Estimates for ideal, clean interfaces

- P63/mmc Sr(10-11) on I-42d CdSiAs2(110): ML-estimated r2SCAN+rVV10 (remark: this method failed a lab check: work of separation) work of separation (WoS) 1.58 J/m^2
- La(111) on NbC(001) (rock salt structure): ML-estimated r2SCAN+rVV10 (remark: this method has passed no lab check, and failed one on pairs that react) interfacial cleavage energy 2.46 J/m^2
- PdCu3(100) [Pm-3m] on top of RuGe(100) [P213]: ML-estimated r2SCAN+rVV10 (remark: this method failed a lab check: work of separation) work of separation (WoS) 2.99 J/m^2
- SrZnF4(001) [I41/a] on top of NiWO4(120) [P2/c]: ML-estimated r2SCAN+rVV10 work of separation (WoS) 1.05 J/m^2
- TaIr3(100) [Pm-3m] on top of GaP(110) [F-43m]: ML-estimated r2SCAN+rVV10 (remark: this method failed a lab check: work of separation) work of separation (WoS) 3.94 J/m^2
- I4/mcm Ta2B(101) on Cmcm La3TaO7(001): ML-estimated r2SCAN+rVV10 (remark: this method failed a lab check: work of separation) work of separation (WoS) 2.94 J/m^2
- NbN(10-10) [P-6m2] on top of BiInO3(100) [Pna21]: ML-estimated r2SCAN+rVV10 (remark: this method failed a lab check: work of separation) work of separation (WoS) 1.28 J/m^2
- YGe(001) [Cmcm] on top of LaMg(100) [Pm-3m]: ML-estimated r2SCAN+rVV10 work of separation (WoS) 1.74 J/m^2
- V(110) [Im-3m] on top of La2O2Te(102) [I4/mmm]: ML-estimated r2SCAN+rVV10 (remark: this method failed a lab check: work of separation) work of separation (WoS) 1.55 J/m^2
- PbS(110) [Fm-3m] on top of LaScO3(100) [Pnma]: ML-estimated r2SCAN+rVV10 work of separation (WoS) 0.94 J/m^2
- ScGe(111) [Cmcm] on top of MgAu(110) [Pm-3m]: ML-estimated r2SCAN+rVV10 work of separation (WoS) 1.68 J/m^2
- Cs2TeBr6(100) [Fm-3m] on top of Sr2ZnN2(001) [I4/mmm]: ML-estimated r2SCAN+rVV10 work of separation (WoS) 0.24 J/m^2
- TiAlN2(001) [P4/mmm] [rock salt (100)] on top of PdSe2(001) [Pbca]: ML-estimated r2SCAN+rVV10 (remark: this method failed a lab check: work of separation) work of separation (WoS) 1.68 J/m^2
- PdGa(110) [P213] on top of Mo3Al2C(110) [P4132]: ML-estimated r2SCAN+rVV10 work of separation (WoS) 3.59 J/m^2
- LaCu2(10-11) [P6/mmm] on top of AlInN2(110) [Pmc21] [wurtzite (10-10)]: ML-estimated r2SCAN+rVV10 (remark: this method failed a lab check: work of separation) work of separation (WoS) 2.54 J/m^2
- Ta2Si(101) [I4/mcm] on top of LaSeF(10-10) [P63/mmc]: ML-estimated r2SCAN+rVV10 (remark: this method failed a lab check: work of separation) work of separation (WoS) 0.87 J/m^2
- Ba2Bi2O5(100) [P21/c] on top of Li3N(11-20) [P6/mmm]: ML-estimated r2SCAN+rVV10 work of separation (WoS) 1.14 J/m^2
- SrPd5(10-10) [P6/mmm] on top of CrB4(101) [Pnnm]: ML-estimated r2SCAN+rVV10 work of separation (WoS) 3.32 J/m^2
- Pbca HfO2(010) on R-3 CaSnO3(01-12): ML-estimated r2SCAN+rVV10 work of separation (WoS) 1.8 J/m^2
- ZrRu(110) [Pm-3m] on top of VIr3(111) [Pm-3m]: ML-estimated r2SCAN+rVV10 work of separation (WoS) 5.03 J/m^2
- Ti(10-11) [P63/mmc] on top of Rb2PtS2(011) [Immm]: ML-estimated r2SCAN+rVV10 (remark: this method failed a lab check: work of separation) work of separation (WoS) 1.2 J/m^2
- Na2Se(110) [Fm-3m] on top of Ba2HfS4(001) [I4/mmm]: ML-estimated r2SCAN+rVV10 work of separation (WoS) 0.4 J/m^2
- CaSnO3(10-14) [R-3] on top of CuBr(110) [F-43m]: ML-estimated r2SCAN+rVV10 work of separation (WoS) 0.8 J/m^2
- CoSi(100) [P213] on top of Cs2HgO2(110) [I4/mmm]: ML-estimated r2SCAN+rVV10 (remark: this method failed a lab check: work of separation) work of separation (WoS) 1.11 J/m^2
- Lu2WO6(101) [P2/c] on top of CaTiO3(001) [Pnma]: ML-estimated r2SCAN+rVV10 work of separation (WoS) 1.81 J/m^2
- rhombohedral trifluoride-type AlF3(10−10) with an Au(001) overlayer: ML-estimated r2SCAN+rVV10 (remark: this method failed a lab check: a work of adhesion's change between two substrates) interfacial cleavage energy 0.24 J/m^2
- Fe(110) [Im-3m] on top of La(0001) [P63/mmc]: ML-estimated r2SCAN+rVV10 work of separation (WoS) 3.03 J/m^2
- Pm-3m ScPt(110) on P-31c Ti3O(0001): ML-estimated r2SCAN+rVV10 work of separation (WoS) 3.43 J/m^2
- NbN(100) [Fm-3m] on top of Bi(01-15) [R-3m]: ML-estimated r2SCAN+rVV10 work of separation (WoS) 0.91 J/m^2
- F-43m LiAlGe(110) on F-43m BAs(110): ML-estimated r2SCAN+rVV10 work of separation (WoS) 1.23 J/m^2
- HfO2(101) [P42/nmc] on top of Mg3NF3(100) [Pm-3m]: ML-estimated r2SCAN+rVV10 work of separation (WoS) 1.33 J/m^2
- Pm-3m PdCu3(100) on I-4 Cu2ZnSnS4(100): ML-estimated r2SCAN+rVV10 (remark: this method failed a lab check: work of separation) work of separation (WoS) 1.96 J/m^2